* Fm-3m ScSb(100) on P63/mcm Hf5Al3N(10-10): ML-r2SCAN+rVV10 (remark: this method failed a lab check) work of separation per unit area 1.81 J/m^2
* bcc Li(100) on top of half-Heusler YNiSb(100): ML-r2SCAN+rVV10 (remark: this method failed a lab check) work of separation per unit area 1.56 J/m^2
* rock-salt TbTe(100) on top of monoclinic AlNbO4(110): ML-r2SCAN+rVV10 (remark: this method failed a lab check) work of separation per unit area 0.94 J/m^2
* rhombohedral Sb2Te2Se(0001) on top of rhombohedral BiFeO3(11-20): ML-r2SCAN+rVV10 (remark: this method failed a lab check) work of separation per unit area 0.35 J/m^2